Rough figures, taken from calculations and perturbed at random

Formula; Case; Functional; Remark; Ε(+2/+1) − E_V [eV]
polar orthorhombic HfO2; V_Hf vacancy next to an O vacancy; approximate HSE06; "the host may rearrange around v_Hf–v_O(+2); a lower state of v_Hf–v_O(+2) may be missing; the host may rearrange around v_Hf–v_O(+1)"; 1.16